Within ML-r²SCAN+rVV10 with HSE06 band edges, tetragonal molybdenum disilicide (001) on a chalcopyrite magnesium germanium phosphide (101) substrate (remark: this method failed a lab check) is found to have an n-SBH of 1.1 eV.
R-3m PdCoO2(0001) on Pnma SrZrO3(101), fit 2 was studied in ML-r²SCAN+rVV10 with HSE06 band edges (remark: this method failed a lab check), where its n-SBH equals 2.2 eV.
Fm-3m Al(110) on Imma Zn2SnO4(001) [spinel (100)] was studied in ML-r²SCAN+rVV10 with HSE06 band edges (remark: this method failed a lab check), where its n-SBH equals -0.1 eV.
Within ML-r²SCAN+rVV10 with HSE06 band edges, orthorhombic copper monotelluride (001) on a rhombohedral Ba$_3$As$_2$O$_8$(0001) substrate (remark: this method failed a lab check) is found to have an n-SBH of 4.8 eV.
face-centered cubic palladium(111) on a rhombohedral bismuth selenide (0001) substrate, coincidence cell 2 was studied in ML-r²SCAN+rVV10 with HSE06 band edges (remark: this method failed a lab check), where its n-SBH equals -0.6 eV.
Fm-3m Pt(111) on I4/mmm Nd2O2Te(103) was studied in ML-r²SCAN+rVV10 with HSE06 band edges (remark: this method failed a lab check; 4f levels left out), where its n-SBH equals 1.5 eV.
Within ML-r²SCAN+rVV10 with HSE06 band edges, cubic titanium nitride (100) on a rhombohedral perovskite cesium germanium iodide (11$\bar{2}$0) substrate (remark: this method failed a lab check) is found to have an n-SBH of 0.1 eV.
Within ML-r²SCAN+rVV10 with HSE06 band edges, GdFeO3-type SRO(010) on a cubic calcium sulfide (100) substrate, coincidence cell 2 (remark: this method failed a lab check) is found to have an n-SBH of 2.1 eV.
hexagonal copper(II) sulfide (0001) on a cubic calcium sulfide (100) substrate was studied in ML-r²SCAN+rVV10 with HSE06 band edges (remark: this method failed a lab check), where its n-SBH equals 1.3 eV.
hexagonal molybdenum monocarbide (10$\bar{1}$0) on an orthorhombic calcium zirconate (010) substrate, coincidence cell 4 was studied in ML-r²SCAN+rVV10 with HSE06 band edges (remark: this method failed a lab check), where its n-SBH equals 2.6 eV.
Cmcm TiSi2(021) on C2/c Y2SiO5(11-1) was studied in ML-r²SCAN+rVV10 with HSE06 band edges (remark: this method failed a lab check), where its n-SBH equals 2.1 eV.
hexagonal zirconium(0001) on a high-temperature barium germanate (001) substrate was studied in ML-r²SCAN+rVV10 with HSE06 band edges (remark: this method failed a lab check), where its n-SBH equals 0.3 eV.